Task: estimate the ML-HSE06 hybrid DFT result for the oxygen self-interstitial in Ba$_2$SnO$_4$ (space group I4/mmm) (remark: further charges may be stable).
Answer: (+/0) CTL above the VBM 0.8 eV

Task: estimate the ML-r2SCAN with HSE06 band edges result for a cobalt substitutional on aluminum in Sr$_3$Al$_2$P$_4$ (space group C2/c) (remark: further charges may be stable).
Answer: (+/0) CTL above the VBM 0.3 eV

Task: estimate the ML-HSE06 hybrid DFT result for Ni on Zn's site in ZnS (space group R3m) (remark: further charges may be stable).
Answer: (+/0) CTL above the VBM 0.2 eV

Task: estimate the ML-r2SCAN with HSE06 band edges result for a chromium substitutional on lanthanum in La$_2$Ag$_2$O$_2$TeSe (space group P4mm) (remark: further charges may be stable).
Answer: (+/0) CTL above the VBM 0.3 eV